MoZnZr (No. 166) was studied in ML-r2SCAN, where its bulk modulus equals 151 GPa.

Within ML-HSE06 + SOC, the interface of InxAl1−xP (x = 0.5625) with GaAs on a (001) AlAs substrate (remark: this method failed a lab check) is found to have a hole barrier from the first layer into the second of -0.71 eV.

TlBi7Si16O40(O2)4 (P1) was studied in ML-r²SCAN+rVV10, where its shear modulus equals 36.0 GPa.

CeCl8Pb2 (No. 12) was studied in ML-r²SCAN+rVV10, averaged at 300 K, where its mean hole mass equals 2.12 mₑ.